A fitted model's guesses for known or invented materials (not calculations)

In0.9375Ga0.0625P/GaAs0.25Sb0.75 interface, pseudomorphic on GaAs(001) / ML-HSE06 + spin-orbit coupling (remark: this method failed a lab check) / valence band offset ΔEv (positive if lower in GaAs0.25Sb0.75): -1.20 eV
V3Rh3Pd2 (#47) / ML-r2SCAN meta-GGA / Drude plasma frequency: 3.69 eV
La2Mg4PdAu (#38) / ML-r2SCAN meta-GGA / G: 26.4 GPa
a-ScTaO4 in contact with Si / ML-r²SCAN with hybrid band edges (remark: a learned potential made the glass; this method failed a lab check) / conduction-band offset ΔEc (barrier for electrons): 0.97 eV
ordered Ta0.5Nb0.5OI2 (#1) / ML-r2SCAN meta-GGA / clamped-ion dielectric permittivity ε(∞): 6.60
LaScO3/LaSc0.75Lu0.25O3 interface, pseudomorphic on CaSnO3(001) / an ML model of a dielectric-dependent hybrid + spin-orbit coupling (remark: this method failed a lab check) / valence band offset ΔEv (positive if lower in LaSc0.75Lu0.25O3): -0.28 eV
Fm-3m ZrO2(110) on I-42d AgAlS2(103) / ML-r²SCAN+rVV10 with HSE06 band edges / valence band offset ΔEv (positive if lower in AgAlS2): -2.16 eV
Fr2AsOF5 (#107) / ML-r2SCAN meta-GGA / electron effective mass m*: 0.62 m_0
largely disordered Zr3Ni on top of a-ZrO2, with 7 interfacial O atoms per nm² / ML-r2SCAN meta-GGA (remark: a learned potential made the glass) / unrelaxed work of adhesion: 3.64 J/m²
CsPbMgPTe (Pnma) / ML-HSE06+D3 / estimated band gap: 1.60 eV
Cu2AgP2 (P1), (001) surface / ML-r²SCAN+rVV10 / vacuum work function: 4.89 eV
HoCsS2 (#62), (101) surface / ML-r2SCAN meta-GGA (remark: 4f levels left out) / ionisation energy: 4.13 eV